Estimated by a model fitted to DFT

Calculations on Cl_C + V_C complex with charge +1 in SiC (3C) with ML-r2SCAN yield an activation energy for migration of 4.2 eV.
Calculations on a C atom occupying an O site paired with an Y atom occupying an Al site in θ-Al2O3 with ML-HSE06 yield a charge-neutral pair binding energy of -0.05 eV.
Calculations on a vanadium substitutional complexed with an antimony substitutional in germanium with ML-predicted DFT-HSE06 yield a pairing energy (positive if bound) for (Sb_Ge–vanadium_Ge)^× formed from Sb_Ge^• + vanadium_Ge′ of 0.65 eV.
Calculations on In on the Zn sublattice immediately neighbouring one Cl atom in place of a host O atom in wurtzite ZnO with surrogate HSE06 yield a binding energy, neutral complex from neutral partners of -0.79 eV.
With estimated HSE06, we obtain for the Hf-on-Sn substitution adjacent to a single Si atom replacing Sn in alpha-SnO (space group P4/nmm) a pair binding energy for a Fermi level at the conduction band's bottom of 0.1 eV.
With estimated HSE06, we obtain for Sr on W's site next to interstitial C in tungstenite (WS2) (space group P63/mmc) a Fermi-level-dependent binding energy at mid-gap of 2.22 eV.
Calculations on Y at a site normally held by In paired with Co at an interstitial site at nearest-neighbour distance in bixbyite In2O3 (space group Ia-3) with ML-estimated HSE06 yield an energy gain upon Y_In(0) + Co_i(+3) → Y_In–Co_i(+3) of 0.11 eV.
Calculations on the nearest-neighbour pair of substitutional P on the C site and the K_i defect in C (space group Fd-3m) with estimated HSE06 yield a stabilization energy of the pair in P_C(0) + K_i(+1) → P_C–K_i(+1) of 0.08 eV.